LaCuMnSe<sub>3</sub> [No. 11] / ML-r2SCAN+rVV10 / r2SCAN-BTE orientationally averaged lattice thermal conductivity at 300 K in the isotopically pure limit: 1.43 W/(m K)
Na<sub>6</sub>VBr<sub>8</sub> [No. 225], at 300 K / ML-r2SCAN+U+rVV10 / lattice thermal conductivity κ<sub>l</sub> in the absence of isotopic disorder: 1.26 W/(m K)
MgBe7Ga4Cu4S16 [Cm], at 300 K / ML-DFT-r2SCAN / lattice thermal conductivity κ<sub>l</sub> in the absence of isotopic disorder: 7.6 W/(m K)
Ba<sub>3</sub>HfS<sub>5</sub> [No. 140], at 300 K / ML-r2SCAN+rVV10 / lattice thermal conductivity κ<sub>l</sub> in the absence of isotopic disorder: 0.78 W/(m K)
Mg<sub>2</sub>Zn<sub>10</sub>In<sub>6</sub>HgTe<sub>22</sub> [No. 2] / ML-r2SCAN+rVV10 / r2SCAN-BTE orientationally averaged lattice thermal conductivity at 300 K in the isotopically pure limit: 2.04 W/(m K)
K<sub>2</sub>Cu<sub>3</sub>GePSe<sub>3</sub> [No. 1] / ML-DFT-r2SCAN / r2SCAN-BTE orientationally averaged lattice thermal conductivity at 300 K in the isotopically pure limit: 0.61 W/(m K)
LaPO4 [P3121], at 300 K / ML-DFT-r2SCAN / lattice thermal conductivity κ<sub>l</sub> in the absence of isotopic disorder: 2.53 W/(m K)
KLi7O4 [P-1], at 300 K / ML-DFT-r2SCAN / lattice thermal conductivity κ<sub>l</sub> in the absence of isotopic disorder: 3.05 W/(m K)
RbDyTe<sub>2</sub> [No. 166] / ML-r2SCAN+rVV10 / r2SCAN-BTE orientationally averaged lattice thermal conductivity at 300 K in the isotopically pure limit: 2.64 W/(m K)
Cs2La2HfSe6 [C2/m] / ML-r2SCAN+rVV10 / r2SCAN-BTE orientationally averaged lattice thermal conductivity at 300 K in the isotopically pure limit: 1.20 W/(m K)
HgThNb<sub>2</sub>O<sub>8</sub> [No. 119] / ML-DFT-r2SCAN / r2SCAN-BTE orientationally averaged lattice thermal conductivity at 300 K in the isotopically pure limit: 1.94 W/(m K)
ordered Ga<sub>0.75</sub>Al<sub>0.25</sub>P [No. 186], temperature: 300 / ML-DFT-r2SCAN / r2SCAN-BTE orientationally averaged lattice thermal conductivity at 300 K in the isotopically pure limit: 68 W/(m K)
Sr<sub>3</sub>PtTe<sub>4</sub> [No. 51], at 300 K / ML-DFT-r2SCAN / lattice thermal conductivity κ<sub>l</sub> in the absence of isotopic disorder: 1.39 W/(m K)
Y<sub>2</sub>CrN<sub>4</sub> [No. 70], at 300 K / ML-DFT-r2SCAN / lattice thermal conductivity κ<sub>l</sub> in the absence of isotopic disorder: 9.4 W/(m K)
HgZn<sub>2</sub>PdO<sub>4</sub> [No. 10], at 300 K / ML-DFT-r2SCAN / lattice thermal conductivity κ<sub>l</sub> in the absence of isotopic disorder: 15.6 W/(m K)
BaScNbTe<sub>2</sub>O<sub>9</sub> [No. 8], at 300 K / ML-DFT-r2SCAN / lattice thermal conductivity κ<sub>l</sub> in the absence of isotopic disorder: 1.57 W/(m K)
C<sub>2</sub>H<sub>8</sub>Co<sub>2</sub>O<sub>8</sub>P<sub>2</sub> [No. 14], at 300 K / ML-DFT-r2SCAN / lattice thermal conductivity κ<sub>l</sub> in the absence of isotopic disorder: 2.59 W/(m K)
HgAlO<sub>3</sub> [No. 148], at 300 K / ML-DFT-r2SCAN / lattice thermal conductivity κ<sub>l</sub> in the absence of isotopic disorder: 6.2 W/(m K)
Ag<sub>2</sub>GaBS<sub>4</sub> [No. 82] / ML-DFT-r2SCAN / r2SCAN-BTE orientationally averaged lattice thermal conductivity at 300 K in the isotopically pure limit: 0.96 W/(m K)
K<sub>2</sub>W<sub>2</sub>O<sub>7</sub> [No. 14] / ML-DFT-r2SCAN / r2SCAN-BTE orientationally averaged lattice thermal conductivity at 300 K in the isotopically pure limit: 2.32 W/(m K)
Mg4Cd12Te12SeS3 [P-1], at 300 K / ML-r2SCAN+rVV10 / lattice thermal conductivity κ<sub>l</sub> in the absence of isotopic disorder: 1.94 W/(m K)
RbSiBi [No. 166], temperature: 300 / ML-DFT-r2SCAN / r2SCAN-BTE orientationally averaged lattice thermal conductivity at 300 K in the isotopically pure limit: 1.42 W/(m K)
Hf<sub>3</sub>Mg<sub>2</sub>Sn<sub>2</sub>O<sub>12</sub> [No. 227], at 300 K / ML-DFT-r2SCAN / lattice thermal conductivity κ<sub>l</sub> in the absence of isotopic disorder: 3.8 W/(m K)
YPdRuO<sub>5</sub> [No. 14], temperature: 300 / ML-DFT-r2SCAN / r2SCAN-BTE orientationally averaged lattice thermal conductivity at 300 K in the isotopically pure limit: 6.6 W/(m K)